the (0001) Ga3Sr surface (#194) was studied in ML-r²SCAN, where its work function equals 2.8 eV.
Within ML-r²SCAN+rVV10, Ir(001) on Ta2O5(100) (B-type pentoxide structure) (remark: this method failed a lab check) is found to have a work of separation of 1.6 J/m2.
Within ML-r²SCAN, a dilute S solute in Ga (gallium) (#225) is found to have a ΔH_sol (elemental solute reference) of 0.6 eV.
Within ML-HSE, Si substituting for As in As2Se3 (arsenic triselenide) (#62) (remark: further charges may be stable) is found to have a donor level (+/0) above E_v of 0.7 eV.
Within ML-r²SCAN, Ca3Si2O7 (Cmc21) is found to have a Tr(κ_L)/3 of the isotopically pure material at 300 K (BTE, r2SCAN functional) of 6 W m-1 K-1.
monolayer HfS2 on Rh(111) was studied in ML-r²SCAN+rVV10 with HSE06 band edges (remark: this method failed a lab check), where its Schottky barrier to the conduction band equals 0.6 eV.
Within ML-r²SCAN+rVV10, amorphous Ta78Si10Hf7Ti5 oxide (remark: a learned potential made the glass) is found to have a mass density (ρ) of 6.9 g/cc.
a-In38Ge15Te47 (at.%) was studied in ML-r²SCAN (remark: a learned potential made the glass), where its ε_s equals 27.
Within ML-r²SCAN, W44Co36B20 amorphous alloy (at.%) (remark: a learned potential made the glass) is found to have a mass density (ρ) of 14.4 g/cc.
Within ML-r²SCAN+rVV10 with HSE06 band edges, Mg substituting for Al in AlGaAg2Se4 (#82) (in the growth that favours it most) (remark: further charges may be stable) is found to have a formation energy (E_F = E_g/2) of 0.3 eV.
crystalline Tc3La on amorphous ZrO2 was studied in ML-r²SCAN (remark: a learned potential made the glass; this method failed a lab check), where its eWF equals 3.6 eV.
Within ML-r²SCAN+rVV10 with HSE06 band edges, a film of Ba2HfS4(001) on BaTe3(001) is found to have a valence band discontinuity ΔE_v (positive if higher in the film) of 0.5 eV.
NdTe2Pb8Cl13O (#2) was studied in ML-r²SCAN+rVV10 (remark: without LO-TO splitting), where its top zone-centre optical mode equals 413 1/cm.
MgRb2SiTe4 (#15) was studied in ML-r²SCAN+rVV10, where its hole effective mass m_h* equals 1.1 m0.
a-(HfO2)0.728(SiO2)0.246(La2O3)0.026 was studied in ML-r²SCAN with HSE06's shift (remark: a learned potential made the glass; this method failed a lab check), where its estimated Tauc optical gap equals 5.7 eV.
CuPd2Al8 (#12) was studied in ML-r²SCAN, where its Drude plasma frequency equals 5.4 eV.
Within ML-r²SCAN and r²SCAN+rVV10, BaLi2SnSeS3 (P1) is found to have an optical dielectric constant of 4.7.
Within ML-r²SCAN+rVV10, TlScAs2O8 (#119) is found to have a hole effective mass m_h* of 2.7 m0.
Ga7PdY2 (#11) was studied in ML-GGA-PBEsol, where its electrical resistivity at 300 K equals 33 micro-ohm cm.
the (001) UNa2GeTe4 surface (#10) was studied in ML-r²SCAN, where its ionization potential (IP) equals 3.6 eV.
the (100) KBr2 surface (#52) (from the bulk band edges) was studied in ML-r²SCAN+rVV10, where its ionization potential (IP) equals 6.7 eV.
Within ML-r²SCAN+rVV10, KSrCu2Sb2 (P-3m1) is found to have an E_f of -0.6 eV atom⁻¹.
Within ML-HSE, Mg substituting for Cu in wurtzite-stannite CZTS (remark: further charges may be stable) is found to have a donor level (+/0) above E_v of 1.2 eV.
a-(SiO2)0.561(Al2O3)0.237(Y2O3)0.201 was studied in ML-r²SCAN (remark: a learned potential made the glass), where its energy of formation (E_form) equals -3.2 eV atom⁻¹.